Estimated by a model fitted to DFT

| crystal | symmetry | case | functional | remark | result |
|---|---|---|---|---|---|
| IGZO | P2/m | pair made of interstitial cobalt and interstitial manganese, an ordered alloy | surrogate HSE | shallow levels aren't counted | transition level below conduction band (+6/+5) 2.85 eV |
| hexagonal lanthanum oxide | P-3m1 | pair made of a substitutional carbon impurity at the oxygen site and a substitutional chlorine impurity at the oxygen site | estimated HSE | shallow levels aren't counted | transition level below conduction band (+1/0) 2.18 eV |
| wurtzite aluminum nitride | - | pair made of a substitutional calcium impurity at the aluminum site and interstitial sodium | ML-predicted HSE | shallow levels aren't counted | transition level below conduction band (+2/+1) 5.54 eV |
| α-quartz silica | - | pair made of a substitutional lutetium impurity at the silicon site and an oxygen self-interstitial | ML-HSE | shallow levels aren't counted | transition level below conduction band (0/-1) 4.96 eV |
| wurtzite GaN | P63mc | interstitial Cu next to interstitial Li | ML-predicted HSE | shallow levels aren't counted | transition level below conduction band (+3/+2) 3.14 eV |
| rhombohedral lanthanum aluminate | R-3c | pair made of a substitutional scandium impurity at the aluminum site and a lanthanum vacancy defect | ML-HSE | shallow levels aren't counted | transition level below conduction band (0/-1) 4.85 eV |
| bixbyite indium oxide | Ia-3 | pair made of a substitutional germanium impurity at the indium site and a substitutional sodium impurity at the indium site | ML-predicted HSE | shallow levels aren't counted | transition level below conduction band (0/-1) 1.78 eV |
| m-hafnium oxide | - | pair made of a substitutional boron impurity at the hafnium site and a substitutional tantalum impurity at the hafnium site | ML-predicted HSE | shallow levels aren't counted | transition level below conduction band (-2/-3) 0.28 eV |
| cubic diamond (carbon) | - | pair made of substitutional phosphorus and interstitial copper | ML-HSE | shallow levels aren't counted | transition level below conduction band (+1/0) 2.53 eV |
| sphalerite zinc telluride | - | pair made of a substitutional magnesium impurity at the zinc site and a substitutional yttrium impurity at the zinc site | ML-estimated HSE | shallow levels aren't counted | transition level below conduction band (+1/-1) 0.1 eV |
| monoclinic zirconia | - | pair made of a substitutional iron impurity at the zirconium site and a substitutional indium impurity at the zirconium site | surrogate HSE | shallow levels aren't counted | transition level below conduction band (-2/-3) 1.66 eV |
| BN | F-43m | Ta on B's site next to interstitial Li | surrogate HSE | shallow levels aren't counted | transition level below conduction band (+3/+2) 3.34 eV |
| alpha-Al2O3 | R-3c | As on Al's site next to interstitial Fe | ML-estimated HSE | shallow levels aren't counted | transition level below conduction band (+4/+3) 5.68 eV |
| B3 aluminum arsenide | - | pair made of a substitutional silicon impurity at the arsenic site and interstitial nitrogen | ML-predicted HSE | shallow levels aren't counted | transition level below conduction band (-1/-2) 0.55 eV |
| zircon-type ZrSiO4 | - | pair made of a substitutional sulfur impurity at the oxygen site and an oxygen vacancy defect | ML-predicted HSE | shallow levels aren't counted | transition level below conduction band (0/-2) 0.61 eV |